These calculated values have been blurred a little, so none is exact.

The shift of the electron barrier that approximate r²SCAN (VASP, relaxed, cutoff ev: 500, datasets: semicore) assigns to Ga substituting for Si on the film side of the interface between Si and amorphous Ti₀.₅₀Si₀.₅₀ (sample 3, site 1, coordinated by 4 Ti and 3 Si) is 0.0 eV.
In this work, the shift of the electron barrier for sample 3 of silicon contacted by amorphous Hf₀.₅₀Si₀.₅₀ with the Si atom at site 4 of plane 2 (adjacent to 2 Hf and 4 Si) replaced by B at the approximate r²SCAN (VASP, unrelaxed, k points: 4, spin orbit: False) level is about -0.01 eV.
With the approximate HSE06 + SOC functional, the shift of the electron barrier for the Se-doped a-Pt₀.₅₀Si₀.₅₀/Si contact (sample 1, dopant on Si site 1 in plane 2, with 4 Si neighbors) works out to -0.9 eV.
In the approximate r²SCAN (VASP, relaxed, cutoff ev: 420, datasets: semicore) description of Se in a void on the film side of the a-Ti₀.₅₀Si₀.₅₀/Si interface (sample 1, site 2, coordinated by 2 Ti and 6 Si), the shift of the electron barrier is 0.02 eV.
This section concerns the As dopant occupying Si site 1 in layer 1 of an amorphous Ti₀.₅₀(Si,Ge)0.50 contact to Si₀.₅Ge₀.₅ (3 Ge and 1 Si nearest neighbors, sample 15), whose shift of the electron barrier in approximate r²SCAN (Ansatz, unrelaxed) is about -0.52 eV.
Turning to S in a void of the film (site 2, with 1 Ti and 4 Si as neighbours) at a contact of amorphous Ti0.50Si0.50 on Si, sample 1, the approximate HSE06 + SOC shift of the electron barrier amounts to 0.15 eV.
Within the approximate r²SCAN (VASP, relaxed, k points: 4) approximation, the shift of the electron barrier for P for Si in plane 2 (site 1, with 3 Ge and 1 Si as neighbours) at a contact of amorphous Ni0.50(Si,Ge)0.50 on Si0.5Ge0.5, sample 4 takes the value -0.3 eV.
Within the approximate HSE06 (Ansatz, unrelaxed) approximation, the shift of the electron barrier for an amorphous Ti₀.₅₀(Si,Ge)0.50 contact to Si₀.₅Ge₀.₅ with Al substituted for Si at film site 11 (coordinated to 7 Ti and 3 Si, wide sample 3) takes the value -0.08 eV.
System: the Ga-doped a-Ti₀.₅₀Si₀.₅₀/Si contact (sample 14, dopant on Si site 4 in plane 3, with 4 Si neighbors); functional: approximate r²SCAN (VASP, relaxed); shift of the electron barrier: 0.23 eV.
If approximate HSE06 + SOC is used for the C-doped a-Ti₀.₅₀(Si,Ge)0.50/Si₀.₅Ge₀.₅ contact (sample 1, dopant on Ge site 3 in plane 4, with 2 Ge and 2 Si neighbors), the resulting shift of the electron barrier is 0.1 eV.
Turning to Ga for Si in plane 1 (site 2, with 1 Ti, 3 Ge and 1 Si as neighbours) at a contact of amorphous Ti0.33(Si,Ge)0.67 on Si0.5Ge0.5, sample 3, the approximate r²SCAN (VASP, relaxed) shift of the electron barrier amounts to 0.4 eV.
